Estimates from a network trained on simulations for possibly hypothetical materials (not simulated directly):

Task: estimate the ML-r²SCAN+rVV10 result for amorphous B40Si33N13H14 at 2.310 g/cm³ (remark: a learned potential made the glass).
Answer: E-modulus 152 GPa